Crystal	Symmetry	System	Method	Remark	Result
SrIrCu₂	R-3m	-	ML-DFT (r2SCAN)	-	resistivity at 300 K 17 μΩ cm
Nb₂Se₃ (10-1) [P2₁/m]/BaNiO₃ (10-10) [P6₃/mmc] contact	-	-	ML-r2SCAN+rVV10 with HSE06 band edges	this method failed a lab check	electron barrier 1.5 eV
Al₂O₃-La₂O₃-SiO₂ glass (molar ratio 58:20.5:21.4)	-	-	ML-DFT (r2SCAN)	a learned potential made the glass	formation energy -3.3 eV/atom
Bi₂CdS₄	C2/m	neutral S vacancy (VS), sulfur chemical potential at its upper limit	ML-r2SCAN+rVV10	-	formation energy 1.9 eV
As₂Se₃	P2₁/c	Te dopant on an As site (TeAs)	ML-r2SCAN+rVV10 with HSE06 band edges	further charges may be stable	transition level above valence band (+1/0) 1.1 eV
largely disordered AgTa on an amorphous HfSiO₄ substrate, with 2 interfacial O atoms per nm²	-	-	ML-DFT (r2SCAN)	a learned potential made the glass	unrelaxed work of separation 1.6 J/m²
CuFe₂Cl₆	Cc	(101) face, from the bulk band edges	ML-r2SCAN+rVV10	-	ionization potential 6.6 eV
ZnO-HfO₂-GeO₂ glass (molar ratio 65:20:15)	-	-	ML-r2SCAN+rVV10	a learned potential made the glass	Young's modulus 99 GPa
SnO (001) [P4/nmm] on CsHgF₃ (100) [Pm-3m]	-	-	ML-r2SCAN+rVV10	this method failed a lab check	work of separation 1.3 J/m²
BeGeSi2As2	Cmc21	interstitial H	an ML model of the study of a defect (r2SCAN, against HSE06's band edges)	further charges may be stable	defect's formation energy in mid-gap, under the growth that favours it 1.8 eV
MoO₂ (010) [P2₁/c]/ZnS (111)B [F-43m] contact, coincidence cell 4	-	-	ML-r2SCAN+rVV10 with HSE06 band edges	this method failed a lab check	electron barrier 2.4 eV
CaTe	P63/mmc	(10-10) surface	ML-RPBE	-	adsorption energy of H by RPBE 1.2 eV